Estimated by a model fitted to DFT

surrogate HSE06 predicts that a B atom occupying a Zr site paired with a Li atom occupying a Zr site in monoclinic ZrO2 (space group P21/c) has a E_B (neutral) of 1.44 eV.